| Crystal | Space group | Case | Theory | Remark | Result |
|---|---|---|---|---|---|
| tetragonal Cs4SCl2 | I41/amd | - | ML-r2SCAN+rVV10 and HSE06 | - | ion-clamped dielectric constant 2.69 |
| monoclinic Dy2OSe2 | P21/c | Br_Se | ML-r2SCAN with HSE06 band edges | further charges may be stable; 4f levels left out | trap level E_t − E_v (1+/0) 2.94 eV |
| rhombohedral CaAl2O(BO3)2 | R-3c | Li_Ca | ML-HSE06 | further charges may be stable | trap level E_t − E_v (1+/0) 0.01 eV |
| monoclinic GeSiB5 | Cm | V_B, in the growth environment that most promotes this defect | ML-r2SCAN with HSE06 band edges | further charges may be stable | formation energy with the Fermi level at midgap 3.44 eV |
| LiAl(CN2)2 | Pbcn | - | ML-HSE06 | - | ion-clamped dielectric constant 3.46 |
| HfMo2/InP(110) | - | - | ML-r2SCAN | - | interface energy E_int 0.07 J/m2 |
| triclinic SrPd2SiP | P-1 | - | ML-r2SCAN | - | modulus of elasticity in shear 40.4 GPa |
| amorphous SiAsSbTe (atomic ratio Si:As:Sb:Te = 16:7:17:60) | - | - | ML-r2SCAN+D3 | a learned potential made the glass | predicted E_g excluding tail states 1.15 eV |